# Properties predicted by machine learning for possibly hypothetical materials (not first-principles results)

ML-DFT-r2SCAN gives a (10-10) slab of BeSc14Th3 (P-62m) a specific surface energy of 1.2 J/m2. ML-DFT-r2SCAN gives a (010) slab of BiLaPd (P2/c) a specific surface energy of 0.9 J/m2. ML-DFT-r2SCAN predicts that a (20-1) slab of AlCa5Ga2 (P21/m) has a specific surface energy of 0.6 J/m2. ML-DFT-r2SCAN gives the (010) surface of OsSeO (Pca21) a specific surface energy of 1.0 J/m2.